According to ML-r2SCAN, cubic NbMnFeAl (F-43m) has a cohesive energy E$_{c}$ including the spin-orbit interaction of 4.67 eV per atom.

According to ML-r²SCAN+rVV10, triclinic Ge$_{2}$(AsF$_{6}$)(HF$_{2}$)F$_{2}$ (P-1) has a cohesive energy E$_{c}$ including the spin-orbit interaction of 3.96 eV per atom.

According to ML-r²SCAN+rVV10, monoclinic KTl$_{2}$BrF$_{2}$ (P2$_{1}$/m) has a cohesive energy E$_{c}$ including the spin-orbit interaction of 3.13 eV per atom.

At the ML-r2SCAN level, tetragonal HfMgSi$_{2}$ (P4/nmm) shows a cohesive energy E$_{c}$ including the spin-orbit interaction of 4.66 eV per atom.

According to ML-r2SCAN, rhombohedral Pt$_{9}$Ag$_{17}$Ge (R3m) has a cohesive energy E$_{c}$ including the spin-orbit interaction of 3.71 eV per atom.

At the ML-r2SCAN level, PdSc6Se5 (C2/m) shows a cohesive energy E$_{c}$ including the spin-orbit interaction of 5.03 eV per atom.

At the ML-r²SCAN+rVV10 level, C4H5N3I2 (P-1) shows a cohesive energy E$_{c}$ including the spin-orbit interaction of 4.16 eV per atom.

According to ML-r2SCAN, cubic YNpAuIn (F-43m) has a cohesive energy E$_{c}$ including the spin-orbit interaction of 4.11 eV per atom.

According to ML-r2SCAN, tetragonal Y$_{5}$AlSb$_{2}$ (I4/mcm) has a cohesive energy E$_{c}$ including the spin-orbit interaction of 4.46 eV per atom.

According to ML-r2SCAN, tetragonal SrEuLi$_{2}$Se$_{2}$F$_{2}$ (P4mm) has a cohesive energy E$_{c}$ including the spin-orbit interaction of 4.41 eV per atom.

At the ML-r2SCAN level, Pd2Nb3Al (Cmmm) shows a cohesive energy E$_{c}$ including the spin-orbit interaction of 5.55 eV per atom.

According to ML-r²SCAN+rVV10, orthorhombic NaRbAg$_{2}$Se$_{2}$ (Amm2) has a cohesive energy E$_{c}$ including the spin-orbit interaction of 2.99 eV per atom.

According to ML-r2SCAN, orthorhombic Ca$_{3}$Sc$_{6}$Cr$_{3}$Co$_{32}$ (Fmmm) has a cohesive energy E$_{c}$ including the spin-orbit interaction of 4.38 eV per atom.

At the ML-r²SCAN+rVV10 level, tetragonal Mg$_{2}$Pt$_{3}$In (P4/mmm) shows a cohesive energy E$_{c}$ including the spin-orbit interaction of 4.48 eV per atom.

At the ML-r2SCAN level, tetragonal Mg$_{6}$Sc$_{2}$InAg$_{7}$ (P4/mmm) shows a cohesive energy E$_{c}$ including the spin-orbit interaction of 2.82 eV per atom.

At the ML-r2SCAN level, tetragonal Y$_{4}$AuTi$_{3}$ (P4/mmm) shows a cohesive energy E$_{c}$ including the spin-orbit interaction of 4.34 eV per atom.

At the ML-r2SCAN level, cubic Sr$_{2}$YOsO$_{6}$ (Fm-3m) shows a cohesive energy E$_{c}$ including the spin-orbit interaction of 5.96 eV per atom.

According to ML-r2SCAN, Mn2NAu2 (C2/m) has a cohesive energy E$_{c}$ including the spin-orbit interaction of 4.06 eV per atom.

According to ML-r2SCAN, orthorhombic TaNb$_{2}$Co$_{4}$Ni$_{2}$SnRh$_{2}$ (Cmcm) has a cohesive energy E$_{c}$ including the spin-orbit interaction of 5.42 eV per atom.

According to ML-r2SCAN, orthorhombic AlHf$_{2}$O$_{3}$ (Amm2) has a cohesive energy E$_{c}$ including the spin-orbit interaction of 6.80 eV per atom.

According to ML-r2SCAN, Pd5Sn3 (Cmmm) has a cohesive energy E$_{c}$ including the spin-orbit interaction of 4.19 eV per atom.

At the ML-r2SCAN level, tetragonal Sc$_{4}$AgTe$_{5}$ (P4/mmm) shows a cohesive energy E$_{c}$ including the spin-orbit interaction of 4.08 eV per atom.

According to ML-r2SCAN, Hf6Fe5Au (Cmmm) has a cohesive energy E$_{c}$ including the spin-orbit interaction of 5.38 eV per atom.

According to ML-r2SCAN, orthorhombic Hf$_{3}$Mo$_{2}$Zn (Cmmm) has a cohesive energy E$_{c}$ including the spin-orbit interaction of 5.30 eV per atom.

According to ML-r²SCAN+rVV10, orthorhombic PtInBi (Cmcm) has a cohesive energy E$_{c}$ including the spin-orbit interaction of 3.63 eV per atom.

According to ML-r2SCAN, triclinic Rb$_{2}$CaSnO$_{5}$ (P-1) has a cohesive energy E$_{c}$ including the spin-orbit interaction of 4.17 eV per atom.

According to ML-r2SCAN, trigonal Na$_{3}$PbMg$_{2}$F$_{9}$ (P-3m1) has a cohesive energy E$_{c}$ including the spin-orbit interaction of 4.26 eV per atom.

According to ML-r2SCAN, orthorhombic AcTbO$_{3}$ (Pnma) has a cohesive energy E$_{c}$ including the spin-orbit interaction of 6.94 eV per atom.

At the ML-r²SCAN+rVV10 level, Ba3SrSn2AsN2 (I4/mmm) shows a cohesive energy E$_{c}$ including the spin-orbit interaction of 3.91 eV per atom.

According to ML-r²SCAN+rVV10, tetragonal In$_{5}$Pb$_{2}$Te$_{2}$ (P4/nmm) has a cohesive energy E$_{c}$ including the spin-orbit interaction of 2.51 eV per atom.

According to ML-r²SCAN+rVV10, rhombohedral Ag$_{2}$KSbCl$_{6}$ (R-3) has a cohesive energy E$_{c}$ including the spin-orbit interaction of 2.88 eV per atom.

According to ML-r2SCAN, hexagonal Ca$_{4}$SnC$_{2}$Te (P-6m2) has a cohesive energy E$_{c}$ including the spin-orbit interaction of 4.23 eV per atom.